{"formula": "In0.5Al0.125Ga0.375P/SiSn (Sn fraction 0.125) heterostructure on GaAs(001)", "xc": "ML-HSE06 + SOC", "remark": "this method failed a lab check", "valence band lineup (In0.5Al0.125Ga0.375P measured from Si0.875Sn0.125) [eV]": -0.56}
{"formula": "SiGe (Ge fraction 0.25)/SiGe (Ge fraction 0.90625) heterostructure on Si(001)", "xc": "ML-HSE06 + SOC", "remark": "this method failed a lab check", "valence band lineup (Si0.75Ge0.25 measured from Si0.09375Ge0.90625) [eV]": -0.69}